{"formula": "C3H3RbN2O3Se", "sg": "P2_1/c", "xc": "ML-r²SCAN+rVV10", "estimated E_g^dir [eV]": 4.10}
{"formula": "TlCoScI6", "sg": "C2", "xc": "ML-hybrid DFT (HSE06)", "estimated E_g^dir [eV]": 2.63}
{"formula": "Ba4SrPo5", "sg": "I4/mmm", "xc": "ML-hybrid DFT (HSE06)", "estimated E_g^dir [eV]": 2.18}
{"formula": "Co3Ga2Ge3O12", "sg": "Ia-3d", "xc": "ML-hybrid DFT (HSE06)", "estimated E_g^dir [eV]": 3.98}